Surrogate-model predictions

1. RhSi(111) with a Sn(101) overlayer: ML-predicted r²SCAN+rVV10 work of interfacial separation 2.58 J/m^2
2. TaN(10-11) [P-6m2] with a ZrTe(11-20) overlayer: ML-predicted r²SCAN+rVV10 work of interfacial separation 2.75 J/m^2
3. In(101) in contact with B-terminated ReB2(0001): ML-predicted r²SCAN+rVV10 (remark: this method has passed no lab check, and failed one on pairs that react) work of separation (WoS) 1.11 J/m^2
4. Pmmn RuB2(100) on I4/mcm Ta2Si(101): ML-predicted r²SCAN+rVV10 work of interfacial separation 4.21 J/m^2
5. P63/mmc Ti2AlN(0001) on P63/mmc AuSn(0001): ML-predicted r²SCAN+rVV10 work of interfacial separation 3.66 J/m^2
6. CaF2(111) with a CuAl2(101) overlayer: ML-predicted r²SCAN+rVV10 (remark: this method failed a lab check: work of separation) work of interfacial separation 0.38 J/m^2
7. Rb2Se3(010) with a Ti(0001) overlayer: ML-predicted r²SCAN+rVV10 (remark: this method failed a lab check: work of separation) work of interfacial separation 2.61 J/m^2
8. P-3m1 Ag2F(10-10) on Fm-3m NiO(100): ML-predicted r²SCAN+rVV10 (remark: this method failed a lab check: work of separation) work of interfacial separation 1.71 J/m^2
9. Al3Sc(111) in contact with Pb-terminated PbTiO3(100): ML-predicted r²SCAN+rVV10 (remark: this method failed a lab check: a work of adhesion's change between two substrates) work of separation (WoS) 0.89 J/m^2
10. Ba2PdF6(100) with a CoSn2(110) overlayer: ML-predicted r²SCAN+rVV10 (remark: this method failed a lab check: work of separation) work of interfacial separation 0.65 J/m^2
11. BaSiO3(001) with a Li(110) overlayer: ML-predicted r²SCAN+rVV10 (remark: this method failed a lab check: work of separation) work of interfacial separation 0.67 J/m^2
12. ferroelectric orthorhombic HfO2(110) with a FeNi3(100) overlayer: ML-predicted r²SCAN+rVV10 (remark: this method failed a lab check: work of separation) work of interfacial separation 2.15 J/m^2
13. SiGe(110) with a PdSe2(001) overlayer: ML-predicted r²SCAN+rVV10 work of interfacial separation 0.69 J/m^2
14. Pbam Y4C5(100) on Fm-3m HfO2(111): ML-predicted r²SCAN+rVV10 (remark: this method failed a lab check: work of separation) work of interfacial separation 1.54 J/m^2
15. Ta5N6(0001) with an Ag(111) overlayer: ML-predicted r²SCAN+rVV10 work of interfacial separation 2.13 J/m^2
16. NbGe2(0001) with a MnAl(001) overlayer: ML-predicted r²SCAN+rVV10 work of interfacial separation 3.67 J/m^2
17. PtSb(10-10) with a TiN(100) overlayer: ML-predicted r²SCAN+rVV10 work of interfacial separation 0.89 J/m^2
18. CuSe2(010) with an YbSi2(11-20) overlayer: ML-predicted r²SCAN+rVV10 work of interfacial separation 1.14 J/m^2
19. P(010) with a TiTe2(0001) overlayer: ML-predicted r²SCAN+rVV10 (remark: this method failed a lab check: work of separation) work of interfacial separation 0.3 J/m^2
20. Im-3m Cr(100) on P63/mmc ZrNi3(10-10): ML-predicted r²SCAN+rVV10 work of interfacial separation 3.77 J/m^2
21. Y4C5(010) with a PdGe(101) overlayer: ML-predicted r²SCAN+rVV10 work of interfacial separation 2.37 J/m^2
22. LiZnN(110) with a Nb2Se(100) overlayer: ML-predicted r²SCAN+rVV10 (remark: this method failed a lab check: work of separation) work of interfacial separation 1.91 J/m^2
23. Fm-3m Co(111) on R-3c IrF3(0001): ML-predicted r²SCAN+rVV10 (remark: this method failed a lab check: work of separation) work of interfacial separation 2.06 J/m^2
24. InGaO3(0001) with an AgInS2(101) overlayer: ML-predicted r²SCAN+rVV10 work of interfacial separation 0.88 J/m^2
25. Cmcm Hf3AlN(001) on P-3m1 MgBr2(0001): ML-predicted r²SCAN+rVV10 (remark: this method failed a lab check: work of separation) work of interfacial separation 0.44 J/m^2
26. Li2S(110) with a BaSnO3(110) overlayer: ML-predicted r²SCAN+rVV10 work of interfacial separation 1.38 J/m^2
27. Fm-3m ErAs(100) on Fm-3m KH(110): ML-predicted r²SCAN+rVV10 (remark: this method failed a lab check: work of separation) work of interfacial separation 0.58 J/m^2
28. AlInAs2(112) [zincblende (110)] with a La2O2Se(01-11) overlayer: ML-predicted r²SCAN+rVV10 work of interfacial separation 0.92 J/m^2
29. InGaAs2(112) [zincblende (110)] with an In(110) overlayer: ML-predicted r²SCAN+rVV10 (remark: this method failed a lab check: work of separation) work of interfacial separation 0.83 J/m^2
30. GaS(0001) with a CsN3(112) overlayer: ML-predicted r²SCAN+rVV10 work of interfacial separation 0.22 J/m^2
31. Pm-3n Mo3Si(100) on Fd-3m TiW(100) [bcc (100)]: ML-predicted r²SCAN+rVV10 work of interfacial separation 4.77 J/m^2
32. RbNdSe2(10-14) with a Ca(111) overlayer: ML-predicted r²SCAN+rVV10 (remark: this method failed a lab check: work of separation) work of interfacial separation 0.76 J/m^2